Crystal & Symmetry & System & Method & Remark & Result \\
\hline
AlF3 & Cmcm & interstitial Al & ML-HSE06 hybrid DFT & further charges may be stable & (+1/0) charge transition level above the VBM 8.55 eV \\
Sr2CoTaO6 & Cm & - & ML-r2SCAN meta-GGA & - & E_f -2.80 eV/atom \\
Hg3 Se1 Te2(010) & Cc & - & ML-r2SCAN meta-GGA & - & specific surface energy 0.16 J/m² \\
cubic gallium nitride (110) on tetragonal copper gallium diselenide (101) & - & - & ML-r2SCAN+rVV10 with HSE06 band edges & - & VBO (GaN − CuGaSe₂) -1.33 eV \\
P-3m1 SrMg2As2(10-11) on F-43m HoNiSb(110) & - & - & ML-r2SCAN+rVV10 & this method failed a lab check & work of separation W_sep 1.08 J/m² \\
VO2Cl & Pnma & at 300 K & ML-r2SCAN meta-GGA & - & lattice thermal conductivity κ_pure of isotopically pure material 3.2 W/mK \\
Cr3 Ga1 Ge1 W3 & Ia3̄ & - & ML-r2SCAN, quasi-harmonic to first order & - & α_V/3 at room temperature (r2SCAN) 7.2 ×10⁻⁶ K⁻¹ \\
PtSn on 6H-SiC(000-1) & - & - & ML-r2SCAN with HSE06 band edges & this method failed a lab check & Φ_Bn 0.99 eV \\
Ni2 Pt1 Y5(103) & I4/mcm & - & ML-r2SCAN meta-GGA & - & work function Φ 3.01 eV \\
Ag2 As1 F5 O1(110) & Imm2 & - & ML-r2SCAN meta-GGA & - & specific surface energy 0.17 J/m² \\
copper(111)/Si-ended lanthanum oxyorthosilicate (010) & - & - & ML-r2SCAN+rVV10 & this method failed a lab check & work of separation W_sep 0.82 J/m² \\
Cu1 Li1 O2 Sr1 & C2/c & - & ML-HSE06 hybrid DFT & - & electronic dielectric constant 3.85 \\
As1 Ge2 S2 Se3 Si1 & R3̄c & - & ML-r2SCAN+rVV10 & - & G 12.9 GPa \\
Co2 Ir3 V26 Y1 & I4̄2m & - & ML-r2SCAN meta-GGA & - & Drude plasma frequency 2.46 eV \\
orthorhombic AgCu₂PS₄(010) covered by B2 SmRh(111) & - & - & ML-r2SCAN+rVV10 with HSE06 band edges & this method failed a lab check; 4f levels left out & Φ_Bn 1.48 eV \\
CuAu(101) on Li2SiO3(100) (lithium metasilicate structure) & - & - & ML-r2SCAN+rVV10 with HSE06 band edges & - & Φ_Bn 3.85 eV \\